ML estimates for known or invented materials

ML-r²SCAN gives LaPaO4 [P21/c, No. 14] a cohesive energy including spin-orbit coupling of 7.30 eV/atom.
ML-r²SCAN gives W3Mn [R-3m] a cohesive energy including spin-orbit coupling of 6.45 eV/atom.
ML-r²SCAN gives Ba3Mg5In10Sb3Pt6 [P-6m2, No. 187] a cohesive energy including spin-orbit coupling of 3.45 eV/atom.
ML-r²SCAN gives YAg4Sn6 [I-42m, No. 121] a cohesive energy including spin-orbit coupling of 3.10 eV/atom.
ML-r²SCAN gives Mg2GaO4 [C2, No. 5] a cohesive energy including spin-orbit coupling of 4.80 eV/atom.
ML-r²SCAN gives TaCuP2 [P4mm, No. 99] a cohesive energy including spin-orbit coupling of 5.01 eV/atom.
ML-r2SCAN+rVV10 predicts that Tl2Al2Se7 [C2/c, No. 15] has a cohesive energy including spin-orbit coupling of 3.21 eV/atom.
ML-r2SCAN+rVV10 predicts that MgMnPd4 [P3m1, No. 156] has a cohesive energy including spin-orbit coupling of 4.22 eV/atom.